{"compound": "In2AuAgS4", "space_group": "Fmm2", "system": "Au vacancy (V_Au), in the growth that favours it most", "method": "ML-r2SCAN with HSE06 band edges", "remark": "further charges may be stable", "defect formation enthalpy with the Fermi energy at midgap [eV]": 0.42}
{"compound": "Be2Zn2CdS5", "space_group": "P2_1", "system": "P atom occupying a S lattice site (P_S)", "method": "an ML model of the study of a defect (r2SCAN+rVV10, against HSE06's band edges, with one trapped carrier's self-interaction removed)", "remark": "further charges may be stable", "defect formation energy at mid-gap under the most favorable growth conditions [eV]": 0.68}
{"compound": "Li8P2Te", "space_group": "I41md", "system": "Fe on Li's site, in the growth that favours it most", "method": "ML-r2SCAN with HSE06 band edges", "remark": "further charges may be stable", "defect formation enthalpy with the Fermi energy at midgap [eV]": 1.05}
{"compound": "gallium arsenide", "space_group": "P6_3mc", "system": "Mg atom occupying a Ga lattice site (Mg_Ga), in the growth that favours it most", "method": "ML-r2SCAN with HSE06 band edges", "remark": "further charges may be stable", "defect formation enthalpy with the Fermi energy at midgap [eV]": 0.21}
{"compound": "BeZnCuSi4BN8", "space_group": "Pmn2_1", "system": "Cd atom occupying a B lattice site (Cd_B)", "method": "an ML model of the study of a defect (r2SCAN, against HSE06's band edges)", "remark": "further charges may be stable", "defect formation energy at mid-gap under the most favorable growth conditions [eV]": 2.15}
{"compound": "RbSbS2", "space_group": "P-1", "system": "Te on Sb's site, in the growth that favours it most", "method": "ML-r2SCAN+rVV10 with HSE06 band edges", "remark": "further charges may be stable", "defect formation enthalpy with the Fermi energy at midgap [eV]": 0.67}
{"compound": "chalcopyrite lithium aluminum telluride", "system": "Ce atom occupying a Li lattice site (Ce_Li), in the growth that favours it most", "method": "ML-r2SCAN+rVV10 with HSE06 band edges", "remark": "further charges may be stable", "defect formation enthalpy with the Fermi energy at midgap [eV]": 1.96}
{"compound": "Ga4CdAs4Se", "space_group": "R3m", "system": "Se antisite on the As site (Se_As), in the growth that favours it most", "method": "ML-r2SCAN with HSE06 band edges", "remark": "further charges may be stable", "defect formation enthalpy with the Fermi energy at midgap [eV]": 0.02}
{"compound": "cubic zinc telluride", "system": "Al atom occupying a Zn lattice site (Al_Zn), in the growth that favours it most", "method": "ML-r2SCAN+rVV10 with HSE06 band edges", "remark": "further charges may be stable", "defect formation enthalpy with the Fermi energy at midgap [eV]": 0.32}
{"compound": "Ti2Mg2SrO7", "space_group": "Imm2", "system": "Mn atom occupying a Ti lattice site (Mn_Ti), in the growth that favours it most", "method": "ML-r2SCAN with HSE06 band edges", "remark": "further charges may be stable", "defect formation enthalpy with the Fermi energy at midgap [eV]": 0.15}
{"compound": "NbRb3S4", "space_group": "Pnma", "system": "P atom occupying a S lattice site (P_S)", "method": "an ML model of the study of a defect (r2SCAN, against HSE06's band edges, with one trapped carrier's self-interaction removed)", "remark": "further charges may be stable", "defect formation energy at mid-gap under the most favorable growth conditions [eV]": 1.51}
{"compound": "M-Ta3LiO8", "system": "H interstitial defect (H_i), in the growth that favours it most", "method": "ML-r2SCAN with HSE06 band edges", "remark": "further charges may be stable", "defect formation enthalpy with the Fermi energy at midgap [eV]": -0.31}